Estimates for ideal, clean interfaces

Task: estimate the surrogate r²SCAN+rVV10 result for a cubic YRh2(110)/cubic BN(100) stack (remark: this method failed a lab check: work of separation).
Answer: separation work 3.47 J/m^2

Q: What does surrogate r²SCAN+rVV10 give for a cubic Nb3Pt(110)/tetragonal Hf3Ge2(110) stack?
A: The separation work is 4.63 J/m^2.

Q: What does surrogate r²SCAN+rVV10 give for a cubic Au(100)/hexagonal CdSe(11-20) stack (remark: this method failed a lab check: work of separation)?
A: The separation work is 0.97 J/m^2.

Task: estimate the surrogate r²SCAN+rVV10 result for an orthorhombic CaAg(001)/tetragonal BiOBr(001) stack (remark: this method failed a lab check: work of separation).
Answer: separation work 0.7 J/m^2

Task: estimate the surrogate r²SCAN+rVV10 result for a tetragonal Pt2Si(101)/hexagonal TaSi2(0001) stack.
Answer: separation work 3.49 J/m^2

Q: What does surrogate r²SCAN+rVV10 give for Fm-3m TiN(100) on I4/m Ba2CaWO6(110) (remark: this method failed a lab check: work of separation)?
A: The separation work is 2.23 J/m^2.

Task: estimate the surrogate r²SCAN+rVV10 result for I4/mmm Li2CN2(101) on Cmc21 Si2N2O(110).
Answer: separation work 1.79 J/m^2

Q: What does surrogate r²SCAN+rVV10 give for Pm-3m LaMg(110) on Cmc21 Si2N2O(100) (remark: this method failed a lab check: work of separation)?
A: The separation work is 3.59 J/m^2.

Task: estimate the surrogate r²SCAN+rVV10 result for a monoclinic TaSb2(20-1)/cubic BN(100) stack (remark: this method failed a lab check: work of separation).
Answer: separation work 0.92 J/m^2

Q: What does surrogate r²SCAN+rVV10 give for Cmc21 Ag2GeS3(100) on Fm-3m KBr(110)?
A: The separation work is 0.27 J/m^2.

Q: What does surrogate r²SCAN+rVV10 give for a tetragonal CdGeAs2(110)/orthorhombic Bi2Al4O9(100) stack?
A: The separation work is 0.67 J/m^2.

Q: What does surrogate r²SCAN+rVV10 give for an orthorhombic PdGe(111)/cubic LaSn3(100) stack?
A: The separation work is 2.14 J/m^2.

Q: What does surrogate r²SCAN+rVV10 give for a cubic TaIr3(110)/rhombohedral LaAlO3(11-20) stack (remark: this method failed a lab check: work of separation)?
A: The separation work is 2.3 J/m^2.

Q: What does surrogate r²SCAN+rVV10 give for a cubic Ir2P(111)/TiSi2(021) (Cmcm) stack?
A: The separation work is 3.63 J/m^2.

Task: estimate the surrogate r²SCAN+rVV10 result for a tetragonal CuPN2(100)/rhombohedral MgTiO3(0001) stack.
Answer: separation work 1.86 J/m^2

Q: What does surrogate r²SCAN+rVV10 give for a cubic YPt3(100)/rhombohedral RbHoO2(10-11) stack (remark: this method failed a lab check: work of separation)?
A: The separation work is 0.77 J/m^2.

Task: estimate the surrogate r²SCAN+rVV10 result for a monoclinic TaS3(10-1)/monoclinic TiS3(001) stack (remark: this method failed a lab check: work of separation).
Answer: separation work 0.26 J/m^2

Q: What does surrogate r²SCAN+rVV10 give for a cubic ZrRu(110)/hexagonal CaAgP(10-10) stack (remark: this method failed a lab check: work of separation)?
A: The separation work is 2.76 J/m^2.

Q: What does surrogate r²SCAN+rVV10 give for a hexagonal Cr2AlC(0001)/cubic InTe(100) stack?
A: The separation work is 2.5 J/m^2.

Q: What does surrogate r²SCAN+rVV10 give for a hexagonal Be(0001)/rhombohedral RbYS2(11-20) stack (remark: this method failed a lab check: work of separation)?
A: The separation work is 0.73 J/m^2.

Task: estimate the surrogate r²SCAN+rVV10 result for a tetragonal AlInAs2(001) [zincblende (100)]/tetragonal InGaAs2(001) [zincblende (100)] stack.
Answer: separation work 1.13 J/m^2

Task: estimate the surrogate r²SCAN+rVV10 result for a cubic PrCd(110)/monoclinic Nb2Se(100) stack.
Answer: separation work 1.84 J/m^2

Q: What does surrogate r²SCAN+rVV10 give for a tetragonal CaO2(001)/cubic K2O(111) stack?
A: The separation work is 0.44 J/m^2.

Q: What does surrogate r²SCAN+rVV10 give for I4/mmm MoSi2(110) on I4/mmm Tb2O2Te(101) (remark: this method failed a lab check: work of separation)?
A: The separation work is 1.27 J/m^2.

Task: estimate the surrogate r²SCAN+rVV10 result for a hexagonal BaAg5(0001)/cubic Co2FeAl(110) stack.
Answer: separation work 2.46 J/m^2

Q: What does surrogate r²SCAN+rVV10 give for Cmcm Pd3S(001) on Fdd2 Ag2O3(110) (remark: this method failed a lab check: work of separation)?
A: The separation work is 2.68 J/m^2.

Task: estimate the surrogate r²SCAN+rVV10 result for a cubic HoTe(100)/orthorhombic ScSi(010) stack.
Answer: separation work 1.2 J/m^2

Q: What does surrogate r²SCAN+rVV10 give for a hexagonal Zr5Ge3(10-10)/rhombohedral KHoS2(10-14) stack (remark: this method failed a lab check: work of separation)?
A: The separation work is 1.62 J/m^2.

Q: What does surrogate r²SCAN+rVV10 give for Fm-3m Ca(110) on Pnnm FeSe2(101) (remark: this method failed a lab check: work of separation)?
A: The separation work is 2.35 J/m^2.

Task: estimate the surrogate r²SCAN+rVV10 result for P6222 NbSi2(0001) on F-43m CuI(111)A (remark: this method failed a lab check: work of separation).
Answer: separation work 1.21 J/m^2

Q: What does surrogate r²SCAN+rVV10 give for a trigonal Nd2O3(0001)/tetragonal ZnSiAs2(110) stack?
A: The separation work is 0.99 J/m^2.

Task: estimate the surrogate r²SCAN+rVV10 result for a hexagonal AlB2(10-12)/tetragonal La2O2Te(103) stack (remark: this method failed a lab check: work of separation).
Answer: separation work 1.17 J/m^2